Surrogate-model predictions

ferroelectric orthorhombic HfO2, W_Hf-Zr_Hf pair; ML-estimated HSE06; binding energy (positive if they attract) (W_Hf(+2) + Zr_Hf(0) → W_Hf–Zr_Hf(+2)): 0.02 eV
4H-SiC, Re diffusing interstitially, q=0; ML-predicted r²SCAN; migration barrier: 1.97 eV
wurtzite GaN in P6_3mc, Be_Ga-Na_Ga pair; surrogate HSE06; binding energy (positive if they attract) (Be_Ga(-1) + Na_Ga(-1) → Be_Ga–Na_Ga(-2)): 0.14 eV
baddeleyite (ZrO2), Nb_Zr-Ti_Zr pair; estimated HSE06; binding energy (positive if they attract) (Nb_Zr(+1) + Ti_Zr(0) → Nb_Zr–Ti_Zr(+1)): 0.09 eV
wurtzite AlN in P63mc, interstitial Cl next to interstitial vanadium (V, which isn't a vacancy); ML-HSE06; binding energy (positive if they attract) (Cl_i(+1) + vanadium_i(+2) → Cl_i–vanadium_i(+3)): -0.44 eV